Estimated by a model fitted to DFT

| Crystal | Symmetry | System | Method | Remark | Result |
|---|---|---|---|---|---|
| wurtzite ZnO | - | B atom occupying a Zn site beside As substituting for Zn | ML-estimated HSE06 | - | binding energy (attraction positive) for As_Zn(+1) + B_Zn(+1) → As_Zn–B_Zn(+2) 0 eV |
| α-quartz SiO2 | P3221 | B_Si-Cd_Si complex | ML-HSE06 | shallow levels aren't counted | ε(-1/-2) above the valence band maximum 3.16 eV |